Neural-network predictions for real and hypothetical materials (not simulated directly).

With ML-r²SCAN, we obtain for trigonal Ge4S3 (2-1-12) (P-31m, No. 162) a surface energy per unit area of 0.34 J m⁻².